Output of a DFT surrogate for real and hypothetical materials:

Calculations on the Mg<sub>0.9375</sub>Zn<sub>0.0625</sub>Te/Hg<sub>0.1875</sub>Cd<sub>0.5</sub>Mg<sub>0.3125</sub>Se interface, coherently strained to (001)-oriented GaSb with ML-HSE06 + SOC (remark: this method failed a lab check) yield a hole barrier from the first layer into the second of 0.41 eV.
With ML-HSE06 + SOC, we obtain for the In<sub>0.3125</sub>Ga<sub>0.6875</sub>As<sub>0.5</sub>Sb<sub>0.5</sub>/Al<sub>0.4375</sub>In<sub>0.5625</sub>P interface, coherently strained to (001)-oriented InP (remark: this method failed a lab check) a hole barrier from the first layer into the second of 1.04 eV.
With ML-HSE06 + SOC, we obtain for the Cd<sub>0.8125</sub>Hg<sub>0.1875</sub>S/ZnTe<sub>0.4375</sub>Se<sub>0.5625</sub> interface, coherently strained to (001)-oriented CdS (remark: this method failed a lab check) a hole barrier from the first layer into the second of -0.92 eV.
With ML-HSE06 + SOC, we obtain for the Zn<sub>0.8125</sub>Mg<sub>0.1875</sub>O/In<sub>0.3125</sub>Al<sub>0.4375</sub>Ga<sub>0.25</sub>N interface, coherently strained to (10−10)-oriented ZnO (remark: this method failed a lab check) a hole barrier from the first layer into the second of -0.12 eV.
With ML-HSE06 + SOC, we obtain for GaAs0.125P0.625Sb0.25/In0.1875Al0.0625Ga0.75P on GaAs(001) (remark: this method failed a lab check) a hole barrier from the first layer into the second of 0.48 eV.
Calculations on the InP<sub>0.1875</sub>As<sub>0.8125</sub>/In<sub>0.8125</sub>Ga<sub>0.1875</sub>As<sub>0.8125</sub>P<sub>0.1875</sub> interface, coherently strained to (001)-oriented Al<sub>0.5</sub>Ga<sub>0.5</sub>As with ML-HSE06 + SOC (remark: this method failed a lab check) yield a hole barrier from the first layer into the second of 0.07 eV.
With ML-HSE06 + SOC, we obtain for the In<sub>0.1875</sub>Ga<sub>0.8125</sub>As<sub>0.5625</sub>P<sub>0.4375</sub>/aluminum phosphide interface, coherently strained to (001)-oriented GaAs (remark: this method failed a lab check) a hole barrier from the first layer into the second of 0.74 eV.
Calculations on the Al<sub>0.875</sub>Ga<sub>0.125</sub>As<sub>0.25</sub>Sb<sub>0.75</sub>/Ga<sub>0.8125</sub>In<sub>0.1875</sub>Sb interface, coherently strained to (001)-oriented GaSb with ML-HSE06 + SOC (remark: this method failed a lab check) yield a hole barrier from the first layer into the second of -0.54 eV.
Calculations on the Hg<sub>0.125</sub>Zn<sub>0.5625</sub>Cd<sub>0.3125</sub>Se<sub>0.4375</sub>Te<sub>0.5625</sub>/Al<sub>0.3125</sub>Ga<sub>0.6875</sub>As<sub>0.0625</sub>Sb<sub>0.9375</sub> interface, coherently strained to (001)-oriented GaSb with ML-HSE06 + SOC (remark: this method failed a lab check) yield a hole barrier from the first layer into the second of -0.71 eV.
With ML-HSE06 + SOC, we obtain for the In<sub>0.375</sub>Al<sub>0.375</sub>Ga<sub>0.25</sub>As/Ga<sub>0.6875</sub>In<sub>0.3125</sub>As interface, coherently strained to (001)-oriented Ge (remark: this method failed a lab check) a hole barrier from the first layer into the second of -0.19 eV.
Calculations on the Sn<sub>0.0625</sub>Si<sub>0.9375</sub>/Ge<sub>0.9375</sub>Si<sub>0.0625</sub> interface, coherently strained to (001)-oriented Si<sub>0.75</sub>Ge<sub>0.25</sub> with ML-HSE06 + SOC (remark: this method failed a lab check) yield a hole barrier from the first layer into the second of -0.73 eV.
With ML-HSE06 + SOC, we obtain for the Ga<sub>0.875</sub>In<sub>0.125</sub>As/Ge<sub>0.75</sub>Si<sub>0.25</sub> interface, coherently strained to (001)-oriented Ge (remark: this method failed a lab check) a hole barrier from the first layer into the second of -0.33 eV.
With ML-HSE06 + SOC, we obtain for the Cd<sub>0.3125</sub>Hg<sub>0.6875</sub>Te/In<sub>0.375</sub>Ga<sub>0.625</sub>As<sub>0.8125</sub>Sb<sub>0.1875</sub> interface, coherently strained to (001)-oriented CdTe (remark: this method failed a lab check) a hole barrier from the first layer into the second of -0.26 eV.
Calculations on the zinc telluride/Ga<sub>0.3125</sub>In<sub>0.6875</sub>P interface, coherently strained to (001)-oriented GaAs with ML-HSE06 + SOC (remark: this method failed a lab check) yield a hole barrier from the first layer into the second of 0.75 eV.
With ML-HSE06 + SOC, we obtain for CdS0.6875Te0.3125/Al0.3125Ga0.6875As0.0625Sb0.9375 on GaSb(001) (remark: this method failed a lab check) a hole barrier from the first layer into the second of -1.09 eV.
Calculations on the In<sub>0.6875</sub>Ga<sub>0.3125</sub>As<sub>0.625</sub>P<sub>0.375</sub>/Al<sub>0.1875</sub>In<sub>0.8125</sub>P interface, coherently strained to (001)-oriented InP with ML-HSE06 + SOC (remark: this method failed a lab check) yield a hole barrier from the first layer into the second of 0.35 eV.
Calculations on In0.3125Ga0.6875As/Al0.875Ga0.125As on Zn0.25Cd0.75Se(001) with ML-HSE06 + SOC (remark: this method failed a lab check) yield a hole barrier from the first layer into the second of 0.40 eV.
Calculations on the InAs<sub>0.5</sub>P<sub>0.3125</sub>Sb<sub>0.1875</sub>/In<sub>0.8125</sub>Al<sub>0.1875</sub>As<sub>0.9375</sub>Sb<sub>0.0625</sub> interface, coherently strained to (001)-oriented GaSb with ML-HSE06 + SOC (remark: this method failed a lab check) yield a hole barrier from the first layer into the second of 0.09 eV.
Calculations on the Sn<sub>0.125</sub>Ge<sub>0.875</sub>/Ge<sub>0.125</sub>Si<sub>0.875</sub> interface, coherently strained to (001)-oriented Si with ML-HSE06 + SOC (remark: this method failed a lab check) yield a hole barrier from the first layer into the second of 1.18 eV.
Calculations on the Ga<sub>0.4375</sub>Al<sub>0.5625</sub>As/Ga<sub>0.8125</sub>In<sub>0.1875</sub>As interface, coherently strained to (110)-oriented Ge with ML-HSE06 + SOC (remark: this method failed a lab check) yield a hole barrier from the first layer into the second of -0.42 eV.
With ML-HSE06 + SOC, we obtain for the In<sub>0.5625</sub>Al<sub>0.25</sub>Ga<sub>0.1875</sub>As/Al<sub>0.5</sub>In<sub>0.5</sub>As interface, coherently strained to (001)-oriented InP (remark: this method failed a lab check) a hole barrier from the first layer into the second of 0.14 eV.
Calculations on the GaP<sub>0.3125</sub>As<sub>0.6875</sub>/indium phosphide interface, coherently strained to (110)-oriented InP with ML-HSE06 + SOC (remark: this method failed a lab check) yield a hole barrier from the first layer into the second of 0.51 eV.
With ML-HSE06 + SOC, we obtain for the zinc oxide/In<sub>0.1875</sub>Al<sub>0.3125</sub>Ga<sub>0.5</sub>N interface, coherently strained to (0001)-oriented ZnO (remark: this method failed a lab check) a hole barrier from the first layer into the second of 0.10 eV.
Calculations on the In<sub>0.4375</sub>Al<sub>0.1875</sub>Ga<sub>0.375</sub>As/Ga<sub>0.0625</sub>In<sub>0.9375</sub>P interface, coherently strained to (001)-oriented InP with ML-HSE06 + SOC (remark: this method failed a lab check) yield a hole barrier from the first layer into the second of 0.34 eV.
With ML-HSE06 + SOC, we obtain for the Ga<sub>0.5</sub>In<sub>0.5</sub>As/In<sub>0.0625</sub>Al<sub>0.9375</sub>As<sub>0.5625</sub>P<sub>0.4375</sub> interface, coherently strained to (001)-oriented GaAs (remark: this method failed a lab check) a hole barrier from the first layer into the second of 0.86 eV.
With ML-HSE06 + SOC, we obtain for the In<sub>0.4375</sub>Ga<sub>0.5625</sub>As<sub>0.375</sub>Sb<sub>0.625</sub>/In<sub>0.375</sub>Al<sub>0.625</sub>As<sub>0.75</sub>Sb<sub>0.25</sub> interface, coherently strained to (001)-oriented InP (remark: this method failed a lab check) a hole barrier from the first layer into the second of 0.68 eV.
With ML-HSE06 + SOC, we obtain for the Al<sub>0.75</sub>Ga<sub>0.25</sub>As<sub>0.875</sub>Sb<sub>0.125</sub>/Al<sub>0.6875</sub>Ga<sub>0.3125</sub>As<sub>0.75</sub>Sb<sub>0.25</sub> interface, coherently strained to (110)-oriented AlP (remark: this method failed a lab check) a hole barrier from the first layer into the second of -0.24 eV.
With ML-HSE06 + SOC, we obtain for GaAs/In0.375Al0.25Ga0.375As0.125P0.875 on GaAs(001) (remark: this method failed a lab check) a hole barrier from the first layer into the second of 0.52 eV.
Calculations on GaP0.3125Sb0.6875/AlAs0.25Sb0.75 on ZnTe(001) with ML-HSE06 + SOC (remark: this method failed a lab check) yield a hole barrier from the first layer into the second of 0.44 eV.
Calculations on the Ga<sub>0.25</sub>In<sub>0.75</sub>As/Al<sub>0.5</sub>In<sub>0.5</sub>As interface, coherently strained to (001)-oriented GaAs with ML-HSE06 + SOC (remark: this method failed a lab check) yield a hole barrier from the first layer into the second of 0.37 eV.
Calculations on the Ge<sub>0.28125</sub>Si<sub>0.71875</sub>/Ge<sub>0.3125</sub>Si<sub>0.6875</sub> interface, coherently strained to (001)-oriented Ge with ML-HSE06 + SOC (remark: this method failed a lab check) yield a hole barrier from the first layer into the second of -0.02 eV.
With ML-HSE06 + SOC, we obtain for the InP<sub>0.1875</sub>As<sub>0.8125</sub>/In<sub>0.875</sub>Ga<sub>0.125</sub>As<sub>0.125</sub>P<sub>0.875</sub> interface, coherently strained to (001)-oriented InP (remark: this method failed a lab check) a hole barrier from the first layer into the second of 0.40 eV.